Q: What does ML-r2SCAN+rVV10 give for glassy Zn0.67Ge0.17Zr0.11Sn0.05O1.33 (remark: a learned potential made the glass)?
A: The E is 96 GPa.

Task: estimate the ML-r2SCAN result for a dilute Mn solute in scandium in Im-3m.
Answer: ΔH_sol (elemental solute reference) 0.19 eV